Surrogate-model predictions (not simulated directly)

amorphous Zn48Ga44Hf8 oxide by ML-r2SCAN (remark: a learned potential made the glass) => low-frequency dielectric constant 13
amorphous Si-Ba-B-O (cation ratio Si:Ba:B = 54:26:20) by ML-r2SCAN (remark: a learned potential made the glass) => low-frequency dielectric constant 7.2
amorphous zirconium-arsenic-selenium (15 at.% Zr, 5 at.% As and 80 at.% Se) by ML-r2SCAN (remark: a learned potential made the glass) => low-frequency dielectric constant 12
amorphous Hf24.7Mg15.2O51.1N9 by ML-r2SCAN (remark: a learned potential made the glass) => low-frequency dielectric constant 18
amorphous Pt73Zr19Hf5P3 oxide by ML-r2SCAN (remark: a learned potential made the glass) => low-frequency dielectric constant 15
amorphous Si31Ge29P25B15 oxide by ML-r2SCAN (remark: a learned potential made the glass) => low-frequency dielectric constant 4.8
amorphous Nb-Si-Lu-O (cation ratio Nb:Si:Lu = 68:23:9) by ML-r2SCAN (remark: a learned potential made the glass) => low-frequency dielectric constant 15
amorphous Nb-Si-Y-La-O (cation ratio Nb:Si:Y:La = 57:27:10:6) by ML-r2SCAN (remark: a learned potential made the glass) => low-frequency dielectric constant 15
amorphous Hf24.8Zr12.8O37.5N25 by ML-r2SCAN (remark: a learned potential made the glass) => low-frequency dielectric constant 26
amorphous Al-Sc-Ti-O (cation ratio Al:Sc:Ti = 57:31:12) by ML-r2SCAN (remark: a learned potential made the glass) => low-frequency dielectric constant 14
amorphous Sc79Ge21 oxide by ML-r2SCAN (remark: a learned potential made the glass) => low-frequency dielectric constant 17
amorphous Ta63Mg37 oxide by ML-r2SCAN (remark: a learned potential made the glass) => low-frequency dielectric constant 16
amorphous Y/La-doped HfO2 (4 cation % Y and 2 cation % La) by ML-r2SCAN (remark: a learned potential made the glass) => low-frequency dielectric constant 19
amorphous gallium-phosphorus-selenium (51 at.% Ga, 6 at.% P and 43 at.% Se) by ML-r2SCAN (remark: a learned potential made the glass) => low-frequency dielectric constant 14
amorphous Al-W-Y-O (cation ratio Al:W:Y = 69:21:10) by ML-r2SCAN (remark: a learned potential made the glass) => low-frequency dielectric constant 10
amorphous Co84Sn16 oxide by ML-r2SCAN (remark: a learned potential made the glass) => low-frequency dielectric constant 14
amorphous Al-Mg-Si-O (cation ratio Al:Mg:Si = 39:32:29) by ML-r2SCAN (remark: a learned potential made the glass) => low-frequency dielectric constant 7.4
amorphous Mg30.5Ca17.3In3.1O42.8N6.4 by ML-r2SCAN (remark: a learned potential made the glass) => low-frequency dielectric constant 13
amorphous Nb-Al-Si-O (cation ratio Nb:Al:Si = 48:43:9) by ML-r2SCAN (remark: a learned potential made the glass) => low-frequency dielectric constant 13
amorphous Al42.5P4.2O11.2N42.1 by ML-r2SCAN (remark: a learned potential made the glass) => low-frequency dielectric constant 10
amorphous (Te0.9Ge0.1)O2 by ML-r2SCAN (remark: a learned potential made the glass) => low-frequency dielectric constant 21
amorphous La52Y37Ti11 oxide by ML-r2SCAN (remark: a learned potential made the glass) => low-frequency dielectric constant 23
amorphous Sn-Al-Zn-In-O (cation ratio Sn:Al:Zn:In = 27:26:25:22) by ML-r2SCAN (remark: a learned potential made the glass) => low-frequency dielectric constant 13
amorphous La25.7Zr12.5Si3.3O35.1N23.4 by ML-r2SCAN (remark: a learned potential made the glass) => low-frequency dielectric constant 27